{"compound": "ruthenium metal", "space_group": "P6_3/mmc", "system": "dilute Ge solute", "method": "ML-r²SCAN", "heat of solution from its element [eV]": 0.22}
{"compound": "Ga0.5In0.5As/Ga0.75Al0.25As heterojunction, pseudomorphic on In0.375Al0.625As(001)", "method": "ML-HSE06+SOC", "remark": "this method failed a lab check", "electron barrier from the first layer into the second [eV]": 0.44}
{"compound": "ML MoS2 in contact with Bi(01-12)", "method": "ML-r2SCAN+rVV10 with HSE06 band edges", "remark": "this method failed a lab check", "electron barrier [eV]": 0.35}
{"compound": "Ru(0001) bonded to W2C(101)", "method": "ML-r2SCAN+rVV10", "remark": "this method failed a lab check", "work of separation [J/m²]": 4.73}
{"compound": "amorphous Ge45Mo29P26 oxide", "method": "ML-r2SCAN+rVV10", "remark": "a learned potential made the glass", "formation energy [eV/atom]": -2.06}
{"compound": "tantalum platinum sulfide Ta2PtS5", "space_group": "Cmcm", "method": "ML-r2SCAN+rVV10", "shear modulus [GPa]": 26.5}
{"compound": "Dy4W7", "space_group": "P-4m2", "method": "ML-r2SCAN+rVV10", "formation energy [eV per atom]": 0.09}
{"compound": "Nb6PtPb intermetallic", "space_group": "Pm-3", "system": "(312) surface", "method": "ML-r²SCAN", "work function [eV]": 3.91}
{"compound": "barium pyroborate", "space_group": "P-1", "system": "(023) surface", "method": "ML-r²SCAN", "ionization potential [eV]": 4.58}
{"compound": "silicon titanium oxide glass (Ti/(Si+Ti) = 0.12)", "method": "ML-r²SCAN", "remark": "a learned potential made the glass", "formation energy [eV/atom]": -2.94}
{"compound": "Mn3SeS2", "space_group": "P2_1/m", "method": "ML-r2SCAN and r2SCAN+rVV10", "static dielectric constant": 13.5}
{"compound": "glassy Co–B–P (64 at.% Co, 13 at.% B and 23 at.% P)", "method": "ML-r²SCAN", "remark": "a learned potential made the glass", "density [g/cm³]": 7.52}
{"compound": "Hf on GaN(000-1)", "method": "ML-r²SCAN", "interface energy [J/m²]": -3.44}
{"compound": "potassium uranium hafnium oxide K2U3HfO12", "space_group": "R-3m", "method": "ML-r²SCAN", "mean electron effective mass [electron masses]": 23.8}
{"compound": "Na3Al3Cl8F4", "space_group": "P2_1", "method": "ML-r²SCAN", "electronic permittivity": 2.27}
{"compound": "bismuth scandium oxide BiScO4", "space_group": "Cmmm", "system": "chlorine at the oxygen position (Cl_O)", "method": "ML-HSE06", "remark": "further charges may be stable", "transition level above valence band (+1/0) [eV]": 1.74}
{"compound": "Ge/Ge0.46875Si0.53125 heterojunction, pseudomorphic on GaAs0.75Sb0.25(001)", "method": "ML-HSE06+SOC", "remark": "this method failed a lab check", "hole barrier from the first layer into the second [eV]": 0.30}
{"compound": "Cs4MgBi2 intermetallic", "space_group": "P2_1/c", "system": "(10-1) surface", "method": "ML-r²SCAN", "surface energy [J/m²]": 0.16}
{"compound": "lanthanum niobium hydride LaNb3H8", "space_group": "I4/m", "method": "ML-r²SCAN", "resistivity at 300 K [μΩ cm]": 43.7}
{"compound": "SGeSi8", "space_group": "Cm", "method": "ML-r²SCAN", "shear modulus [GPa]": 58}
{"compound": "β-In0.25Ga1.75O3/β-Al1.5In0.5O3 on β-Al0.5Ga1.5O3(010)", "method": "an ML model of a dielectric-dependent hybrid+SOC", "remark": "this method failed a lab check", "electron barrier from the first layer into the second [eV]": 1.05}
{"compound": "calcium palladium oxide Ca2PdO4", "space_group": "Pbam", "system": "(111) surface, from the bulk band edges", "method": "ML-r²SCAN", "ionization potential [eV]": 4.74}
{"compound": "La2Al2Zn3Ni13 intermetallic", "space_group": "R-3m", "method": "ML-r²SCAN", "resistivity at 300 K [μΩ cm]": 34.1}
{"compound": "Zr3SnO8", "space_group": "P-43m", "method": "ML-DD-r2SCANH with spin-orbit coupling", "predicted band gap [eV]": 6.33}